Surrogate-model predictions

When Si on O's site next to Te on O's site in cubic CeO2 is calculated with ML-predicted HSE06, the neutral-state association energy is 1.31 eV. When Zr migration by the vacancy mechanism in GaP (space group F-43m) (zinc-blende, on Ga's site, paired with a vacancy of Ga, charge -2) is calculated with estimated r2SCAN, the hopping barrier for long-range diffusion is 2.16 eV. We ran ML-predicted HSE06 on Ti on the Si site next to Zr substituting for Si in β-Si3N4 (remark: shallow levels aren't counted) and found that its energy of the 0/-1 transition above the valence band top is 3.48 eV. We ran ML-predicted HSE06 on Nb on La's site next to W on Al's site in rhombohedral LaAlO3 and found that its binding energy (positive if they attract) (Nb_La(0) + W_Al(+1) → Nb_La–W_Al(+1)) is 0.59 eV. We ran ML-estimated HSE06 on the Cl_As-Ga_As complex in zinc-blende GaAs (space group F-43m) and found that its stabilization energy of the pair in Cl_As(+2) + Ga_As(-1) → Cl_As–Ga_As(+1) is 0.75 eV. When niobium in place of one molybdenum atom next to an extra, interstitial potassium atom in 2H-MoS2 is calculated with ML-HSE06, the energy lowering upon pairing, Nb_Mo(-1) + K_i(+1) → Nb_Mo–K_i(0) is 0.39 eV. When a complex of substitutional P on the O sublattice and a Sc atom occupying a Ga site in InGaZnO4 (space group P2/m) (an ordered alloy) is calculated with surrogate HSE06, the binding energy of the complex formed via P_O(+3) + Sc_Ga(0) → P_O–Sc_Ga(+3) is 0.17 eV. When a single N interstitial immediately neighbouring an extra Be atom between lattice sites in 4H-SiC is calculated with ML-predicted HSE06, the charge-neutral pair binding energy is 2.13 eV. When Sb on the Zn sublattice with a single Cu atom replacing Zn as its nearest neighbour in wurtzite ZnO is calculated with estimated HSE06 (remark: shallow levels aren't counted), the E(+2/+1) − E_VBM is 1.77 eV. We ran estimated r2SCAN on Lu(Ag) diffusing via V(Ag) in fcc Ag and found that its diffusion barrier is 0.8 eV. We ran ML-predicted HSE06 on the +1 state of F(i) in Si2N2O (space group Cmc21) (orthorhombic) and found that its migration energy is 1.85 eV. We ran ML-estimated r2SCAN on interstitial Sc atoms, q = +3 in polar orthorhombic HfO2 and found that its rate-limiting migration barrier is 2.47 eV. When a complex of Te at an O site and an extra, interstitial H atom in rutile (TiO2) is calculated with ML-estimated HSE06 (remark: shallow levels aren't counted), the depth of the +1/0 level below the CBM is 0.08 eV. We ran ML-predicted HSE06 on the F_N-Ga_i complex in wurtzite GaN and found that its energy gain upon F_N(0) + Ga_i(+1) + e⁻ → F_N–Ga_i(0) is 1.93 eV. When Cd occupying one Cu site and a single I atom replacing O on neighbouring sites in cuprite Cu2O is calculated with ML-estimated HSE06, the stabilization energy of the pair in Cd_Cu(+1) + I_O(+1) → Cd_Cu–I_O(+2) is -0.39 eV. When H on the Si site paired with a Si vacancy in fluorite-type NiSi2 is calculated with ML-estimated r2SCAN, the hopping barrier for long-range diffusion is 1.33 eV.